1. RuAu$_4$ (1 1 0) surface (P2$_1$3, #198): ML-DFT (r2SCAN) work function Φ 5.14 eV
2. PtMoNb$_6$ (1 0 0) surface (Pm$\bar{3}$, #200): ML-DFT (r2SCAN) work function Φ 4.06 eV